Approximate values from a learned model for materials that may not exist:

Sc-Zr-In compound Sc5Zr2In4 in No. 55, neutral scandium vacancy defect, scandium-rich environment by ML-DFT-r2SCAN -> E_f 1.51 eV
NaMo6Se8 in R-3, neutral Mo vacancy, Mo-rich by ML-DFT-r2SCAN -> E_f 2.29 eV
Nb-Fe-Rh compound NbFe2Rh3 in No. 92, neutral iron vacancy defect, iron-rich environment by ML-DFT-r2SCAN -> E_f 1.64 eV
zinc tantalum oxide Zn3Ta2O8 in No. 15, neutral oxygen vacancy defect, oxygen-rich environment by ML-DFT-r2SCAN -> E_f 4.95 eV
Th-Mn-V-Sn compound Th5Mn2V10Sn3 in No. 14, neutral manganese vacancy defect, manganese-rich environment by ML-DFT-r2SCAN -> E_f 1.66 eV
Mo2Zn3 in Immm, neutral Mo vacancy, Mo-rich by ML-DFT-r2SCAN -> E_f 1.87 eV
BaUZrO6 in P-31c, neutral U vacancy, U-rich by ML-DFT-r2SCAN -> E_f 15.53 eV
Sc-Zr-Au compound ScZrAu4 in No. 123, neutral zirconium vacancy defect, zirconium-rich environment by ML-DFT-r2SCAN -> E_f 2.51 eV
ZrIr3 in Pm-3m, neutral Ir vacancy, Ir-rich by ML-DFT-r2SCAN -> E_f 2.79 eV
chromium molybdenum oxide Cr6MoO12 in No. 148, neutral oxygen vacancy defect, oxygen-rich environment by ML-DFT-r2SCAN -> E_f 4.59 eV
Li6WN4 in P42/nmc, neutral N vacancy, N-rich by ML-r²SCANh -> E_f 4.35 eV
barium copper silicide Ba5Cu5Si in No. 187, neutral copper vacancy defect, copper-rich environment by ML-DFT-r2SCAN -> E_f 0.33 eV
BaAu2(SO4)4 in C2/m, neutral Au vacancy, Au-rich by ML-DFT-r2SCAN -> E_f 5.02 eV
Hf27Zr8Si14N in No. 166, neutral zirconium vacancy defect, zirconium-rich environment by ML-DFT-r2SCAN -> E_f 1.88 eV
thallium tin hafnium sulfide TlSnHf2S7 in No. 74, neutral sulfur vacancy defect, sulfur-rich environment by ML-DFT-r2SCAN -> E_f 0.41 eV
ordered K0.5Li1.5Ti3Ga2O10 in No. 146, neutral oxygen vacancy defect, oxygen-rich environment by ML-DFT-r2SCAN -> E_f 4.84 eV
Ni7Pd49N16 in Pmmn, neutral N vacancy, N-rich by ML-DFT-r2SCAN -> E_f 0.07 eV
GaBAs2 in No. 160, neutral boron vacancy defect, boron-rich environment by ML-DFT-r2SCAN -> E_f 1.89 eV
L12 Fe3Ge, neutral iron vacancy defect, iron-rich environment by ML-DFT-r2SCAN -> E_f 1.35 eV
NiCoPt2 in P4/mmm, neutral Co vacancy, Co-rich by ML-DFT-r2SCAN -> E_f 1.31 eV
manganese zinc indium boride Mn5ZnIn2B2 in No. 127, neutral indium vacancy defect, indium-rich environment by ML-DFT-r2SCAN -> E_f 1.00 eV
actinium iridium oxide Ac6IrO12 in No. 148, neutral oxygen vacancy defect, oxygen-rich environment by ML-DFT-r2SCAN -> E_f 2.71 eV
LiCoOSe in No. 14, neutral lithium vacancy defect, lithium-rich environment by ML-DFT-r2SCAN -> E_f 2.98 eV
vanadium lithium sulfide VLi3S4 in No. 121, neutral sulfur vacancy defect, sulfur-rich environment by ML-DFT-r2SCAN -> E_f 2.93 eV
yttrium strontium oxide Y4Sr3O10 in No. 139, neutral oxygen vacancy defect, oxygen-rich environment by ML-DFT-r2SCAN -> E_f 0.92 eV
ordered CuGe0.5Sn0.5Se1.5S0.5 in No. 8, neutral copper vacancy defect, copper-rich environment by ML-DFT-r2SCAN -> E_f 0.22 eV
strontium magnesium germanide Sr2Mg6Ge3 in No. 189, neutral germanium vacancy defect, germanium-rich environment by ML-DFT-r2SCAN -> E_f 2.29 eV
Mg3Pt5 in Cmmm, neutral Pt vacancy, Pt-rich by ML-DFT-r2SCAN -> E_f 1.42 eV
Y3Mn2Sb3O14 in No. 166, neutral manganese vacancy defect, manganese-rich environment by ML-r²SCAN+U -> E_f 4.11 eV
Ga8As7N in No. 216, neutral nitrogen vacancy defect, nitrogen-rich environment by ML-DFT-r2SCAN -> E_f 1.55 eV
scandium hafnium nitride Sc2HfN in No. 20, neutral nitrogen vacancy defect, nitrogen-rich environment by ML-DFT-r2SCAN -> E_f 4.61 eV
lead scandium nitride PbSc3N2 in No. 194, neutral nitrogen vacancy defect, nitrogen-rich environment by ML-DFT-r2SCAN -> E_f 4.72 eV